Machine-learning estimates, not calculations

zinc-blende SiGe, N on Ge's site next to Sn on Ge's site, an ordered alloy
functional: ML-HSE06
binding energy (positive if they attract) (Fermi level at the valence band's top): 0.21 eV

corundum (Al2O3), interstitial Be directly beside substitutional Zn on the Al site
functional: ML-predicted HSE06
binding energy (positive if they attract) (Zn_Al(-1) + Be_i(0) → Zn_Al–Be_i(-1)): 0.4 eV

bixbyite In2O3 (Ia-3), Mo at a site normally held by In immediately neighbouring W occupying one In site
functional: ML-HSE06
Fermi-level-dependent binding energy at the conduction band's bottom: -0.29 eV

beta-Ga2O3 (C2/m), Mo on the Ga site beside Mo in place of one Ga atom
functional: surrogate HSE06
binding energy for Mo_Ga(0) + Mo_Ga(+1) → Mo_Ga–Mo_Ga(+1): 0.12 eV

diamond-cubic Ge, first-neighbour pair formed by an extra Co atom between lattice sites and the F interstitial
functional: ML-HSE06
complex binding energy with E_F at the conduction band's bottom: 0.52 eV

zircon, ZrSiO4, first-neighbour pair formed by an interstitial Cr atom and Ga at a site normally held by O
functional: ML-HSE06
binding energy with the Fermi level at the valence band's top: -2.42 eV

monoclinic HfO2, one Nb atom in place of a host Hf atom next to one In atom in place of a host Hf atom
functional: ML-predicted HSE06
binding energy when E_F lies at mid-gap: 0.34 eV

wurtzite GaN, As_N-Cu_i pair
functional: estimated HSE06
binding energy (positive if they attract) (As_N(0) + Cu_i(+1) → As_N–Cu_i(+1)): 0.33 eV

C (Fd-3m), S_C-Be_i pair
functional: estimated HSE06
defect-pair binding energy for S_C(+1) + Be_i(+1) → S_C–Be_i(+2): 0.03 eV

rhombohedral LaAlO3, complex of substitutional Hf on the Al site and one Ca atom in place of a host Al atom at nearest-neighbour separation
functional: surrogate HSE06
binding energy (positive if they attract) (Ca_Al(0) + Hf_Al(+1) → Ca_Al–Hf_Al(+1)): 0.13 eV

cuprite Cu2O, nearest-neighbor pair of a N_i interstitial and Sc replacing a Cu atom
functional: ML-estimated HSE06
binding energy (positive if they attract) (between neutral defects): 1.53 eV

diamond cubic Si (Fd-3m), Se-on-Si substitution and a single Co interstitial side by side
functional: ML-HSE06
binding energy of the +1 complex: 0.56 eV

bulk 2H-MoS2, nearest-neighbor pair of a Re_Mo substitution and F substituting for S
functional: ML-estimated HSE06
binding energy (positive if they attract) (Fermi level at the conduction band's bottom): 0.37 eV

zinc-blende GaP (F-43m), As occupying one Ga site and Sb at a site normally held by Ga side by side
functional: ML-HSE06
neutral-state association energy: 0.36 eV

zinc-blende GaSb (F-43m), Mg on Ga's site next to interstitial vanadium (V, which isn't a vacancy)
functional: ML-HSE06
binding energy Eb (Mg_Ga⁻¹ + vanadium_i⁺¹ → (Mg_Ga–vanadium_i)⁰, positive means attraction): 0.45 eV

HfZrO4 (Pc), Re-on-Zr substitution immediately neighbouring Ag at a site normally held by Hf, an ordered alloy
functional: surrogate HSE06
energy gain upon Ag_Hf(-3) + Re_Zr(-2) → Ag_Hf–Re_Zr(-5): -0.54 eV